Estimates, from a fitted model

For each compound: ML-estimated mean atomic volume [Å³/atom]; ML-estimated bulk modulus B [GPa]; ML-estimated total thermal conductivity [W/(m K)]
CdRb2GeS4 | 27.7, 23, 0.91
SrNa2O4 | 14.05, 52, 2.02
Ba2SrReO6 | 15.51, 120, 1.60
Ge3H8Se2O4 | 13.91, 14, 1.92
Ni0.99Au0.01Se2 | 17.81, 80, 3.59
BH7C2Cs4OF4 | 16.82, 14, 0.74
Al3PrH12 | 10.79, 31, 4.31
Cs6H22BiN3I6O2 | 20.9, 10, 0.60
MoMnPr2O6 | 12.74, 140, 2.62
NaKO (#139) | 17.17, 40, 2.68
BaCaMgSb2 | 33.0, 35, 1.15
Rb3VO4 | 20.2, 32, 1.10
Cs3B6IO10 (#160) | 15.85, 48, 1.57
ZnCaSbF (#129) | 20.3, 55, 1.89
Ba2CS2O6 | 16.46, 46, 1.70
AlNi2SbO6 | 9.91, 200, 7.4
GaHo3S6 | 22.3, 78, 1.72
Tb2Sr2Rb2PO4F9 | 15.64, 60, 0.81
CuBa2Si3 | 25.5, 54, 2.17
Fe2AgTe3I | 28.0, 23, 0.99
Co2V | 11.61, 210, 17.2
Sr4LuB3O10 | 13.39, 80, 1.72
Y2BTe2Cl3O7 | 17.40, 45, 1.20
Ca2Nb5O5.4S3.6 | 14.81, 140, 5.7